At the ML-DFT (r2SCAN) level, V4Co3Si7Os3 in R3m shows a universal elastic anisotropy index of 0.079. At the ML-DFT (r2SCAN) level, La3RhIrPtZn3 in P-6, No. 174 shows a Debye temperature θD of 205 K. At the ML-r²SCAN+rVV10 level, titanium disilicide (111) (Fddd) on top of rhombohedral HgIn(11-20) shows a ΔΦ (TiSi2 relative to HgIn) of 0.55 eV. At the ML-DFT (r2SCAN) level, ScNi2Si2 in P4/nmm, No. 129 shows an Im ε_inter at ħω = 3 eV of 12.6. According to ML-DFT (r2SCAN), La3Ni2Pt4 in C2/m has a cell volume per atom of 21.3 Å³ per atom. At the ML-DFT (r2SCAN) level, Ca2Ag6Sb5 in I4/mmm, No. 139 shows an energy of the lowest-lying plasmon of 12.0 eV. At the ML-DFT (r2SCAN) level, La5Mg6In7Sn2 in I4/m, No. 87 shows a figure of merit ρλ along the optimal transport axis of 28.4 ×10⁻¹⁶ Ω m². At the ML-r²SCAN+rVV10 shifted to the HSE06 gap level, Cu2HgI4 in I-42m, No. 121 shows an index of refraction at 589 nm for light polarized perpendicular to the c-axis of 2.70. According to ML-DFT (r2SCAN), NiZn8Ga2 in C2/m, No. 12 has a cohesion energy of 2.03 eV/atom. At the ML-r²SCAN with spin–orbit coupling level, Y2ZnCd3Sb2O12 in P1, No. 1 shows a r²SCAN bandgap including SOC of 2.29 eV. At the ML-r²SCAN+rVV10 level, La5PdSe8 in I-4 shows a D_calc of 6.53 g cm⁻³. According to ML-DFT (r2SCAN), Sc2PtTe in R3m has a Debye temperature θD of 252 K.